# Approximate values from a learned model for possibly hypothetical materials (not calculations)

## Pt (111) bonded to Y2O3 (110)
ML-r²SCAN+rVV10 with HSE06 band edges results
electron barrier: 3.10 eV

## Al (111) bonded to YVO4 (100)
ML-r²SCAN+rVV10 with HSE06 band edges results
electron barrier: 0.24 eV

## Co (0001) bonded to ZnF2 (100)
ML-r²SCAN+rVV10 with HSE06 band edges results
electron barrier: 1.90 eV

## Ni (001) bonded to ZnO (11−20)
ML-r²SCAN+rVV10 with HSE06 band edges results
electron barrier: 0.16 eV

## Cu (111) bonded to ZnAl2O4 (001)
ML-r²SCAN+rVV10 with HSE06 band edges results
electron barrier: 2.64 eV

## Al3Sc(111) on LaInO3(010) (orthorhombic perovskite structure)
ML-r²SCAN+rVV10 with HSE06 band edges results
electron barrier: 1.13 eV

## W(110) on WO3(010) (monoclinic tungsten trioxide structure)
ML-r²SCAN+rVV10 with HSE06 band edges results
electron barrier: -0.15 eV

## Zn (0001) bonded to LaGaO3 (100)
ML-r²SCAN+rVV10 with HSE06 band edges results
electron barrier: 1.66 eV

## Ir (111) bonded to YAlO3 (100)
ML-r²SCAN+rVV10 with HSE06 band edges results
electron barrier: 3.83 eV

## Zn (0001) bonded to NaCl (110)
ML-r²SCAN+rVV10 with HSE06 band edges results
electron barrier: 2.83 eV

## Pd(111) on BiOCl(001) (matlockite structure)
ML-r²SCAN+rVV10 with HSE06 band edges results
electron barrier: 0.20 eV

## Ru (0001) bonded to PbF2 (110)
ML-r²SCAN+rVV10 with HSE06 band edges results
electron barrier: 2.36 eV

## In (101) bonded to Sb2O3 (100)
ML-r²SCAN+rVV10 with HSE06 band edges results
electron barrier: 0.96 eV

## Mo (110) bonded to Si-terminated La2SiO5 (010)
ML-r²SCAN+rVV10 with HSE06 band edges results
electron barrier: 1.86 eV

## Os(0001) on Nb2O5(100) (B-type pentoxide structure)
ML-r²SCAN+rVV10 with HSE06 band edges results
electron barrier: 0.87 eV

## Pd (111) bonded to TiO2-terminated BaTiO3 (001)
ML-r²SCAN+rVV10 with HSE06 band edges results
electron barrier: 0.47 eV

## Pt3Sn (111) bonded to LiTaO3 (10−10)
ML-r²SCAN+rVV10 with HSE06 band edges results
electron barrier: 1.96 eV

## Ni (001) bonded to AlF3 (01−12)
ML-r²SCAN+rVV10 with HSE06 band edges results
electron barrier: 2.29 eV

## La (111) bonded to BP (110)
ML-r²SCAN+rVV10 with HSE06 band edges results
electron barrier: 1.35 eV

## Ir (111) bonded to β-gallia-structured Ga2O3 (010)
ML-r²SCAN+rVV10 with HSE06 band edges results
electron barrier: 1.39 eV

## Pt (001) bonded to BeO (10−10)
ML-r²SCAN+rVV10 with HSE06 band edges results
electron barrier: 6.06 eV

## Na (110) bonded to TiO2-terminated SrTiO3 (001)
ML-r²SCAN+rVV10 with HSE06 band edges results
electron barrier: -0.21 eV

## Ru (0001) bonded to KMgF3 (110)
ML-r²SCAN+rVV10 with HSE06 band edges results
electron barrier: 3.57 eV

## K (110) bonded to LaPO4 (001)
ML-r²SCAN+rVV10 with HSE06 band edges results
electron barrier: 1.69 eV

## Cr (110) bonded to NaTaO3 (120)
ML-r²SCAN+rVV10 with HSE06 band edges results
electron barrier: 0.00 eV

## Cr (110) bonded to SnO2 (110)
ML-r²SCAN+rVV10 with HSE06 band edges results
electron barrier: -0.44 eV

## Re(0001) on Li2SiO3(100) (lithium metasilicate structure)
ML-r²SCAN+rVV10 with HSE06 band edges results
electron barrier: 3.11 eV

## Ru (0001) bonded to KTaO3 (110)
ML-r²SCAN+rVV10 with HSE06 band edges results
electron barrier: -0.07 eV

## Ir(111) on PbWO4(001) (scheelite structure)
ML-r²SCAN+rVV10 with HSE06 band edges results
electron barrier: 1.95 eV

## Pt3Sn(111) on ZrO2(−111) (baddeleyite structure)
ML-r²SCAN+rVV10 with HSE06 band edges results
electron barrier: 2.02 eV

## AgMg (110) bonded to KBr (001)
ML-r²SCAN+rVV10 with HSE06 band edges results
electron barrier: 1.99 eV

## Cu3Au(111) on Sc2Si2O7(110) (thortveitite structure)
ML-r²SCAN+rVV10 with HSE06 band edges results
electron barrier: 2.09 eV